ML estimates for known or invented materials (not calculations):

Compound	Symmetry	Case	Functional	Remark	Result
Y2SnSe4 (30-1) surface	C2/m	from the bulk band edges	ML-HSE	-	VBM depth below vacuum 4.9 eV
P213 PtAl(100) on R-3 NaBiO3(0001)	-	-	ML-r2SCAN+rVV10	this method failed a lab check	work of separation W_sep 2.9 J/m2